Properties predicted by machine learning for known or invented materials (not calculations):

| Compound | Space group | Case | Method | Result |
|---|---|---|---|---|
| SnP2 | #96 | 300 K | ML-DFT-r2SCAN | isochoric heat capacity Cv 1.56 MJ/(m³ K) |
| Cu2HgGeS4 | #31 | - | ML-DFT-r2SCAN | phonon contribution to the Helmholtz free energy (T = 100 K) 30.2 meV/atom |
| NaNd2RuO6 | #14 | - | ML-r²SCAN shifted to the HSE06 gap | index of refraction n for 589 nm light 2.32 |
| BaGa3Ge | #107 | - | ML-DFT-r2SCAN | unscreened free-electron (Drude) plasma energy 4.62 eV |